Machine-learning estimates, not calculations

diamond cubic Si (Fd-3m), Ag on Si's site next to Ta on Si's site by estimated HSE06 → pair binding energy ((Ag_Si-Ta_Si)[+] from Ag_Si[0] + Ta_Si[+], positive means attraction) 0.8 eV
4H-CSi, I_Si–Sc_Si pair by ML-HSE06 (remark: shallow levels aren't counted) → acceptor level (0/−) above Ev 2.73 eV
Cu2O (Pn-3m), N on O's site next to P on O's site by ML-predicted HSE06 → pair binding energy (EF at the VBM, positive means attraction) 1.33 eV
sapphire (Al2O3), Fe_Al–Si_Al pair by surrogate HSE06 (remark: shallow levels aren't counted) → triple donor level (3+/2+) above Ev 0.06 eV
β-Ga2O3 (C2/m), Ca on Ga's site next to interstitial Co by ML-HSE06 (remark: shallow levels aren't counted) → donor level (+/0) above Ev 2.93 eV
fluorite-type CaF2, diffusion of the I_F-V_F complex, q=-1 by surrogate r²SCAN → migration barrier 3.13 eV
α-quartz GeO2, P diffusing interstitially, q=+3 by estimated r²SCAN → migration barrier 1.31 eV
2H-S2W, Fe_W–S_W pair by ML-estimated HSE06 → pair binding energy ((Fe_W-S_W)[0] from Fe_W[0] + S_W[0], positive means attraction) 0.23 eV
Ir, diffusion of the Zn_Ir-V_Ir complex by estimated r²SCAN → migration barrier 2.37 eV
SeZn, I_Se–V_Zn pair by estimated HSE06 (remark: shallow levels aren't counted) → acceptor level (0/−) above Ev 0.33 eV
GaSb, Si_Sb–Fe_i pair by surrogate HSE06 → pair binding energy ((Si_Sb-Fe_i)[−] from Si_Sb[−] + Fe_i[0], positive means attraction) 0.12 eV
α-quartz O2Si (No. 154), F_O–Nb_Si pair by estimated HSE06 → pair binding energy ((F_O-Nb_Si)[+] from F_O[+] + Nb_Si[0], positive means attraction) 0.95 eV
ZrO2 (P42/nmc), Mo migration by the interstitial mechanism, tetragonal, charge +4 by ML-predicted r²SCAN → migration barrier 1.99 eV
Sc2O3 (Ia-3), Be migration by the vacancy mechanism, bixbyite, on Sc's site, paired with a vacancy of Sc, charge -4 by ML-predicted r²SCAN → migration barrier 2.02 eV
beta-N4Si3, Sn_Si–K_i pair by ML-predicted HSE06 (remark: shallow levels aren't counted) → transition level (−/3−) above Ev 5.66 eV
C (No. 227), Be_C–Ni_i pair by surrogate HSE06 (remark: shallow levels aren't counted) → double acceptor level (−/2−) above Ev 5.11 eV
antiferrodistortive O3SrTi, Sn_Sr–Zn_Ti pair by ML-estimated HSE06 (remark: shallow levels aren't counted) → transition level (2+/0) above Ev 0.73 eV
TeZn, Br diffusing interstitially, q=+1 by ML-predicted r²SCAN → migration barrier 0.59 eV
AsGa, V_Ga–Cr_i pair by ML-predicted HSE06 (remark: shallow levels aren't counted) → double acceptor level (−/2−) above Ev 1.11 eV
rhombohedral AlLaO3 (No. 167), Fe_Al–Re_Al pair by ML-HSE06 (remark: shallow levels aren't counted) → donor level (+/0) above Ev 3.37 eV
c-In2O3, V_O–Li_i pair by ML-estimated HSE06 → pair binding energy (neutral defects, positive means attraction) -0.02 eV
GaInO4Zn (No. 10), Ta_Ga–V_O pair, chemically ordered alloy by ML-predicted HSE06 (remark: shallow levels aren't counted) → transition level (4+/2+) above Ev 1.99 eV
AlAs, Ga_As–Mo_Al pair by ML-predicted HSE06 → pair binding energy (EF at midgap, positive means attraction) 1.41 eV
AlN, In_Al–Ti_Al pair by ML-HSE06 (remark: shallow levels aren't counted) → donor level (+/0) above Ev 3.56 eV